Neural-network predictions for materials that may not exist (not simulated directly)

1. BeF2 (10-11) on top of InAs (100): ML-r2SCAN+rVV10 (remark: this method failed a lab check) work of separation 0.59 J m⁻²
2. Fm-3m HoAs(100) on I4/mmm Cs2HgO2(110), fit 3: ML-r2SCAN+rVV10 (remark: this method failed a lab check) work of separation 0.76 J m⁻²
3. RuSe2 (100) on top of ScCl3 (0001): ML-r2SCAN+rVV10 (remark: this method failed a lab check) work of separation 0.27 J m⁻²
4. Zr3AlN (010) on top of Pr (0001): ML-r2SCAN+rVV10 (remark: this method failed a lab check) work of separation 2.65 J m⁻²
5. LiCoO2 (10-14) on top of Mg2SiO4 (100): ML-r2SCAN+rVV10 (remark: this method failed a lab check) work of separation 1.37 J m⁻²
6. ZnSnP2 (110) on top of Cu2GeSe3 (010): ML-r2SCAN+rVV10 (remark: this method failed a lab check) work of separation 1.61 J m⁻²
7. P63/mmc Cr2AlC(0001) on P4/mmm BaNb4O6(001): ML-r2SCAN+rVV10 (remark: this method failed a lab check) work of separation 2.34 J m⁻²
8. P63mc GaN(10-10) on I4/mmm Bi2O2Te(101), fit 3: ML-r2SCAN+rVV10 (remark: this method failed a lab check) work of separation 0.97 J m⁻²
9. Ag (100) on top of PmPo (100): ML-r2SCAN+rVV10 (remark: this method failed a lab check) work of separation 1.36 J m⁻²
10. trigonal SiO2 (10-10) on top of Rb2S (110), fit 3: ML-r2SCAN+rVV10 (remark: this method failed a lab check) work of separation 1.62 J m⁻²
11. IrO2 (100) on top of IrF3 (10-11): ML-r2SCAN+rVV10 (remark: this method failed a lab check) work of separation 2.31 J m⁻²
12. cubic La (111) on top of Mg2Si (110), fit 2: ML-r2SCAN+rVV10 (remark: this method failed a lab check) work of separation 1.79 J m⁻²